compound, theory, remark, E-modulus [GPa]
a-Te0.7Ga0.16Al0.09Zn0.05Ox, ML-r²SCAN+rVV10, a learned potential made the glass, 50.5
Hf65Fe23B12 metallic glass (at.%), ML-r2SCAN meta-GGA, a learned potential made the glass; the modulus is about 15% above a fully relaxed glass's, 101
a-(La2O3)0.242(HfO2)0.373(SrO)0.224(BaO)0.161, ML-r²SCAN+rVV10, a learned potential made the glass, 76
a-In37Ge43Te20 (at.%), ML-r²SCAN+rVV10, a learned potential made the glass, 48.4
"Ni67Ta33 metallic glass (at.%, density 2.401 g/cm³)", ML-r²SCAN+rVV10, a learned potential made the glass, 175
a-La31Ge15Se54 (at.%), ML-r²SCAN+rVV10, a learned potential made the glass, 40.2
amorphous Ga26Ge7Te39Se28, ML-r²SCAN+rVV10, a learned potential made the glass, 25.7
a-(PbO)0.571(Bi2O3)0.279(Nb2O5)0.15, ML-r²SCAN+rVV10, a learned potential made the glass, 36.5
a-(HfO2)0.883(Nb2O5)0.067(Al2O3)0.05, ML-r²SCAN+rVV10, a learned potential made the glass, 143
a-In6Ge17As19S58 (at.%), ML-r²SCAN+rVV10, a learned potential made the glass, 20.0
a-Si0.62B0.2Al0.18O0.557N0.835, ML-r²SCAN+rVV10, a learned potential made the glass, 169
a-(HfO2)0.852(Lu2O3)0.093(SrO)0.055, ML-r²SCAN+rVV10, a learned potential made the glass, 137
a-(SiO2)0.92(BaO)0.08, ML-r²SCAN+rVV10, a learned potential made the glass, 62
amorphous Co80Te16Al4 oxide, ML-r²SCAN+rVV10, a learned potential made the glass, 89
amorphous Al64Ta36 oxide, ML-r²SCAN+rVV10, a learned potential made the glass, 126
a-(Ta2O5)0.49(Al2O3)0.31(Nb2O5)0.2, ML-r²SCAN+rVV10, a learned potential made the glass, 92
amorphous Fe56Nb38Ga6 oxide, ML-r²SCAN+rVV10, a learned potential made the glass, 83
a-TiO0.332N1.112, ML-r²SCAN+rVV10, a learned potential made the glass, 173
"a-Zr47Si23N30 (at.%, density 3.053 g/cm³)", ML-r²SCAN+rVV10, a learned potential made the glass, 214
a-(SnO2)0.606(GeO2)0.255(In2O3)0.064(ZnO)0.074, ML-r²SCAN+rVV10, a learned potential made the glass, 110
amorphous Si87Al13 oxynitride with 37% N, ML-r²SCAN+rVV10, a learned potential made the glass, 140
"a-Mo60Au21H19 (at.%, density 2.175 g/cm³)", ML-r²SCAN+rVV10, a learned potential made the glass, 149
"a-In2O3–SnO2–Ga2O3 (31.2 mol% In2O3, 58.2 mol% SnO2, 10.6 mol% Ga2O3)", ML-r²SCAN+rVV10, a learned potential made the glass, 118
Co43Ta23Cr9B25 metallic glass (at.%), ML-r2SCAN meta-GGA, a learned potential made the glass; the modulus is about 15% above a fully relaxed glass's, 207
amorphous In9Se73S18, ML-r²SCAN+rVV10, a learned potential made the glass, 14.4
a-(In2O3)0.448(SiO2)0.4(Ga2O3)0.152, ML-r²SCAN+rVV10, a learned potential made the glass, 96
Ni88Y8Zr4 metallic glass (at.%), ML-r2SCAN meta-GGA, a learned potential made the glass; the modulus is about 15% above a fully relaxed glass's, 114
a-(Al2O3)0.418(GeO2)0.525(SiO2)0.057, ML-r²SCAN+rVV10, a learned potential made the glass, 117
a-(HfO2)0.667(BaO)0.24(Nb2O5)0.093, ML-r²SCAN+rVV10, a learned potential made the glass, 94
amorphous Ge17Sn6Se61S16, ML-r²SCAN+rVV10, a learned potential made the glass, 13.7
Ni78Al9B4P9 metallic glass (at.%), ML-r2SCAN meta-GGA, a learned potential made the glass; the modulus is about 15% above a fully relaxed glass's, 122
"a-Ga2O3–SnO2–In2O3 (28.8 mol% Ga2O3, 48.5 mol% SnO2, 22.7 mol% In2O3)", ML-r²SCAN+rVV10, a learned potential made the glass, 120